According to ML-DFT-r2SCAN, Sc3RhAgIn3 [P-6] has a reflectance at a wavelength of 550 nm of 52.4 %. According to ML-r2SCAN+rVV10, Cs4BaP2 [R-3m] has a hole effective mass in the ab plane of 1.38 m₀. At the ML-r2SCAN+rVV10 level, Im-3m V(110) on R-3m BaSiF6(11-20) shows an interfacial dipole shift of 1.62 eV. At the ML-DFT-r2SCAN level, LaPdAuBa [P-6m2, hexagonal] shows a real dielectric function ε1(633 nm) of -2.4. At the ML-r2SCAN+U level, CaCr3(AsO4)4 [Pm, monoclinic] shows an elastic stiffness constant C12 of 38 GPa. At the ML-DFT-r2SCAN level, Ba5SrPd [Immm, orthorhombic] shows an average sound velocity of 1.43 km s⁻¹. According to ML-r2SCAN+rVV10, platinum monogermanide (101) on top of zirconium disulfide (0001) has a smallest cross-interface atomic separation of 2.35 Å. According to ML-r2SCAN+rVV10, strontium tungstate (001) on top of aluminum nitride (10-10) has a smallest cross-interface atomic separation of 1.83 Å. At the ML-r2SCAN+rVV10 level, SrTc2O8 [P-3m1, trigonal] shows an energy separation between the two highest valence bands of 0.001 eV. At the ML-DFT-r2SCAN level, the (110) surface of ScCu [Pnma, orthorhombic] shows an average surface stress (fxx + fyy)/2 (positive in tension) of 0.89 N/m. According to ML-DFT-r2SCAN, IrNi2Au [R-3m, rhombohedral] has an optical absorption per unit volume of a small spherical particle in water between 400 and 700 nm of 13.4 μm²/μm³. According to ML-DFT-r2SCAN, TbIn3F6 [R3, rhombohedral] has an electron DOS mass mde of 1.14 m₀.